crystal; symmetry; case; method; remark; result
SnBi5O7Cl3; Cmc21, No. 36; -; ML-DFT (r2SCAN); -; electronic permittivity 5.61
amorphous SiZrTaOx (Si:Zr:Ta = 72:23:5); -; -; ML-DFT (r2SCAN); a learned potential made the glass; static dielectric constant 6.33
BiMg2VO6; Cc; (010) surface; ML-DFT (r2SCAN); -; ionization energy 6.54 eV
Sr2CaHf3N6; P-1, No. 2; Ce_Ca; ML-hybrid DFT (HSE06); further charges may be stable; transition level above valence band (+1/0) 1.67 eV